{"compound": "Al5In2Cu3O12", "space_group": "R-3m, No. 166", "method": "ML-r2SCAN", "estimated electronic band gap [eV]": 1.66}
{"compound": "Ti14Co7Ge3", "space_group": "Fm-3m", "method": "ML-PBEsol", "estimated electronic band gap [eV]": 0.00}
{"compound": "Sc4Cu2FeIr", "space_group": "R-3m", "method": "ML-r2SCAN", "estimated electronic band gap [eV]": 0.00}
{"compound": "NdMoO4Cl", "space_group": "C2/m", "method": "ML-r2SCAN", "remark": "4f levels left out", "estimated electronic band gap [eV]": 3.01}